Estimates for ideal, clean interfaces

According to estimated r2SCAN+rVV10, TaIr₃(111) grown on Sr₃P₂O₈(0001) (remark: this method failed a lab check: work of separation) has a work of separation of 1 J m⁻².